Estimates, from a fitted model

Columns: ML-estimated volume per atom [Å^3]; ML-estimated hardness [GPa]; ML-estimated shear modulus [gigapascals]
Co₃SrKP₃O₁₂, 13.0 7.0 38.5
Ce-Sc-Rh compound Ce₂Sc₈Rh, 25 1.9 21.6
Cd₃K₂H₂Br₈O, 27 0.57 8.1
RbSm2Cl5, 29 1.3 12.2
ZrAsIr, 16.7 6.6 84
PbNiH₄N₄O₁₀, 11.3 1.0 12.9
Cd₂H₃Cl, 16.1 0.9 9.9
Eu-Rh compound EuRh₃, 16.9 2.4 55
potassium neodymium oxide KNdO₂, 17.7 3.8 45.1
LaDy₂Sb₄Au₂, 26 2.9 34.6
NbB₄Pt, 9.4 20 159
cadmium mercury sulfide Cd₀.₁₅Hg₀.₈₅S, 25 0.8 15.4
AgAs₀.₇₃Sb₀.₂₇S₂, 22 1.0 11.9
MnBiSe2Br, 26 1.1 16.9
TmKAs₂O₁₁, 16.2 2.6 16.0
CoCO₄B₁₁H₁₂, 9.5 2.7 13.7